Machine-learning estimates, not calculations

## rutile SnO2, Ta_Sn-C_i complex
ML-estimated HSE06 results
binding energy of the complex formed via Ta_Sn(+1) + C_i(0) → Ta_Sn–C_i(+1): 0.54 eV

## HfZrO4 in Pc, Mn at a site normally held by Zr immediately neighbouring an extra F atom between lattice sites, an ordered alloy
estimated HSE06 results
pair binding energy (Mn_Zr(0) + F_i(0) → Mn_Zr–F_i(0)): 0.63 eV

## InGaZnO4 in P2/m, one Ag atom in place of a host In atom with Mg at a site normally held by In as its nearest neighbour, an ordered alloy
ML-estimated HSE06 results
pair binding energy for a Fermi level at mid-gap: -0.28 eV

## zinc-blende GaAs, Ca at a site normally held by Ga in the first coordination shell of I on the As sublattice
surrogate HSE06 results
binding energy evaluated at the conduction band's bottom: 0.74 eV